At the ML-HSE06 + SOC level, an AlAsP (P content 25%)/In0.75Al0.25As0.5P0.5 heterostructure grown on GaSb(001) (remark: this method failed a lab check) shows an electron barrier from the first layer into the second of -0.1 eV.
At the ML-HSE06 + SOC level, a SiGe (Ge content 56.25%)/AlGaAs (Al content 31.25%) heterostructure grown on GaAs(110) (remark: this method failed a lab check) shows an electron barrier from the first layer into the second of 0.3 eV.
According to ML-HSE06 + SOC, an In0.1875Al0.8125As0.0625P0.9375/GaAsSb (Sb content 12.5%) heterostructure grown on AlAs0.9375P0.0625(001) (remark: this method failed a lab check) has an electron barrier from the first layer into the second of 0.1 eV.
At the ML-HSE06 + SOC level, an In0.8125Ga0.1875As0.3125P0.6875/InAlAs (In content 50%) heterostructure grown on InP(001) (remark: this method failed a lab check) shows an electron barrier from the first layer into the second of 0.3 eV.
According to ML-HSE06 + SOC, a ZnMgSe (Zn content 75%)/AlPSb (Sb content 18.75%) heterostructure grown on Ge(110) (remark: this method failed a lab check) has an electron barrier from the first layer into the second of -0.1 eV.
At the ML-HSE06 + SOC level, Hg0.125Zn0.875S0.3125Se0.6875/In0.375Ga0.625P on Si0.25Ge0.75(001) (remark: this method failed a lab check) shows an electron barrier from the first layer into the second of 0.3 eV.
According to ML-HSE06 + SOC, an InAsSb (Sb content 6.25%)/In0.8125Al0.0625Ga0.125As heterostructure grown on GaP0.6875Sb0.3125(001) (remark: this method failed a lab check) has an electron barrier from the first layer into the second of 0.1 eV.
At the ML-HSE06 + SOC level, an AlGaN (Al content 25%)/In0.3125Al0.1875Ga0.5N heterostructure grown on Al0.3125Ga0.6875N(0001) (remark: this method failed a lab check) shows an electron barrier from the first layer into the second of -0.9 eV.